| Crystal | Space group | Method | Static dielectric constant |
|---|---|---|---|
| BaMgMnTe3 | Cmcm, no. 63 | ML-r2SCAN and r2SCAN+rVV10 | 15.4 |
| Rb2TeSe2 | Cmc21, no. 36 | ML-r2SCAN and r2SCAN+rVV10 | 10.1 |